At the ML-DFT-r2SCAN level, Sc4Nb3Po2Mo3W3 in P4mm shows an elastic constant (C44) of 33.8 GPa.

At the ML-DFT-r2SCAN level, Sr2La6Al4Zn3PtAu3 in R32 shows an elastic constant (C44) of 25.5 GPa.

At the ML-r2SCAN+rVV10 level, C12H12RbCl3N2 in P-1 shows an elastic constant (C44) of 5.6 GPa.

According to ML-DFT-r2SCAN, PdAu8Al2 in P-1 has an elastic constant (C44) of 32.0 GPa.

At the ML-DFT-r2SCAN level, Ho2CdGe2 in P4/mbm shows an elastic constant (C44) of 75.2 GPa.

At the ML-DFT-r2SCAN level, Fe2Si10Mo2Pd3Ru3 in P21/m shows an elastic constant (C44) of 104.7 GPa.

According to ML-DFT-r2SCAN, ErIrGe in Pnma has an elastic constant (C44) of 94.6 GPa.

According to ML-DFT-r2SCAN, Sr2MgPt3Zn4 in P-4m2 has an elastic constant (C44) of 31.9 GPa.